Learned estimates of DFT results (not calculations).

Crystal, Space group, Functional, Static permittivity
CuVAsO6, P42nm, ML-r2SCAN+U and HSE06, 33
Sc4Fe8Te9Se3, Pc, ML-r2SCAN+rVV10, 17
Dy2ZnS4, Pnma, ML-r2SCAN meta-GGA, 13
Ca2HfGeTe6, P2_1/c, ML-HSE06 hybrid DFT, 28
NiC2O5, C2/c, "ML-r2SCAN, with HSE06's ε∞", 5.4
MnMoO3F2, Cmcm, ML-r2SCAN+U and HSE06, 12
LiTl3Cl6, P21/c, ML-HSEsol, 17
TbScTi2Se2O5, P1, ML-r2SCAN meta-GGA, 30
NiIn8O8, Fm-3m, ML-r2SCAN meta-GGA, 14
Ba2AlAmO5, P21, ML-r2SCAN and HSE06, 19
SrO2, Pnma, ML-r2SCAN meta-GGA, 11
ErSiNbO6, Pna2_1, ML-r2SCAN meta-GGA, 17
Sb2TeS2, R3m, ML-r2SCAN and r2SCAN+rVV10, 198
MgInSbTe, R3m, ML-HSEsol, 11
RaSi7N10, Pc, ML-r2SCAN meta-GGA, 11
Nd2HfSb2As2O13, P3, ML-r2SCAN+U and HSE06, 14